Neural-network predictions for materials that may not exist.

With ML-DFT (r2SCAN), we obtain for Ni5Pt4Cu4 [#87] an E_f of -0.06 eV/atom.
Calculations on Ho6AsP4 [#63] with ML-DFT (r2SCAN) (remark: 4f levels left out) yield an estimated energy gap of 0.00 eV.
Calculations on Fr2ReCl6 [Fm-3m] with ML-r²SCAN+rVV10 yield an E_f of -1.68 eV/atom.
Calculations on the (001) surface of CdZnSe2 [I-42d] with ML-r²SCAN+rVV10 yield an ionization energy of 5.82 eV.
Calculations on YZn [#221] with ML-DFT (r2SCAN) yield a resistivity ρ at 300 K of 36.5 μΩ·cm.
With ML-r²SCAN and r²SCAN+rVV10, we obtain for Cs3GeSe3 [C2/m] a low-frequency dielectric constant of 8.1.
With ML-DFT (r2SCAN), we obtain for amorphous ZrO2 with a Hf3Sb overlayer, interfacial oxygen 4.5 nm⁻² (remark: a learned potential made the glass; this method failed a lab check) a Φ_m,eff of 3.58 eV.
With ML-r²SCAN+rVV10, we obtain for the (20-1) face of NiCdZnTe3 [#8] a surface formation energy of 0.45 J/m².
With ML-r²SCAN+rVV10, we obtain for MnNi2Bi [C2/m] a bulk elastic modulus of 91 GPa.
Calculations on the (103) surface of Li2BaS2 [I4/mmm] with ML-DFT (r2SCAN) yield an ionization energy of 4.55 eV.
With ML-r²SCAN+rVV10, we obtain for Zn3La6Hf2Te16 [#160] a bulk elastic modulus of 38.2 GPa.
With ML-r²SCAN+rVV10 with HSE06 band edges, we obtain for the rhombohedral CdCl2 (0001)/monoclinic ZnWO4 (010) heterointerface a VBO (CdCl2 − ZnWO4) of -0.83 eV.
With ML-hybrid DFT (HSE06), we obtain for NaYSiS4 [#4] an electronic part of the relative permittivity (ε_el) of 4.41.
Calculations on V2Fe6AsPd2W5 [Pca21] with ML-DFT (r2SCAN) yield an elastic shear modulus of 95 GPa.
Calculations on the (100) face of HfCu [#99] with ML-DFT (r2SCAN) yield an electron work function of 3.78 eV.
Calculations on the point defect V_Sn^× in Ag2ZnSnS4 [#146] (μ_Sn at the Sn-rich limit) with ML-r²SCAN+rVV10 yield a formation energy of 4.02 eV.
Calculations on TaNi3 on c-BN(110) with ML-DFT (r2SCAN) yield an interfacial energy γ of 3.89 J/m².
With ML-DFT (r2SCAN), we obtain for La2Rh3CaGa4 [#115] a Drude plasma energy ħΩ_p of 3.66 eV.
Calculations on monolayer BiOBr on Cu(110) with ML-r²SCAN+rVV10 yield an unrelaxed work of separation W_sep of 0.55 J/m².
With an ML model of a dielectric-dependent hybrid + spin-orbit coupling, we obtain for the Ba0.5Ca0.5Zr0.75Hf0.25O3/SrSnO3 heterojunction (substrate: Ba0.5Ca0.5ZrO3(001)) (remark: this method failed a lab check) a VBO (Ba0.5Ca0.5Zr0.75Hf0.25O3 − SrSnO3) of 0.11 eV.
With ML-r²SCAN+U, we obtain for Zn3MnF8 [#8] an estimated energy gap of 3.13 eV.
Calculations on the point defect V_Cu^× in FeCu3 [#139] (μ_Cu at the Cu-rich limit) with ML-DFT (r2SCAN) yield a formation energy of 1.23 eV.
With ML-r²SCAN+U and HSE06, we obtain for ZnC4H2O4·2H2O [Cc] an electronic part of the relative permittivity (ε_el) of 2.58.
With ML-DFT (r2SCAN), we obtain for Pb7Sb2F20 [Imm2] a low-frequency dielectric constant of 31.7.